Learned estimates of DFT results for materials that may not exist (not simulated directly).

ML-DFT-r2SCAN run on Rb₂KAsF₆ (space group Fm3̄m, cubic) finished: estimated hydrostatic deformation potential of the lowest direct gap (dE/d ln V) = 0.1 eV
ML-DFT-r2SCAN run on YbY₈Ge₆O₆ (space group P4/mmm, tetragonal) finished: absorption cross section per unit volume of a small sphere in water from 400 to 700 nm = 14 μm²/μm³
ML-DFT-r2SCAN run on La₃Au₄In₄ (space group Immm, orthorhombic) finished: Q_LSP (−ε′/ε″) at 633 nm = 0.2
ML-r2SCAN+rVV10 run on CaCrZnSb2 (space group P4/nmm) finished: density of states at the Fermi level with spin-orbit coupling = 0.24 per eV per atom
ML-DFT-r2SCAN run on AlCu10Pd7 (space group P4/n) finished: absorption cross section per unit volume of a small sphere in water from 400 to 700 nm = 20 μm²/μm³
ML-DFT-r2SCAN run on SrRhNb (space group P4/nmm) finished: position of the reflectivity dip = 533 nm
ML-DFT-r2SCAN run on In₃RhO₆ (space group Ia3̄, cubic) finished: vibrational free energy at 298 K = 38 meV per atom
ML-DFT-r2SCAN run on MoCoGa (space group I4mm, tetragonal) finished: ratio of bulk to shear moduli (K/G) = 2.0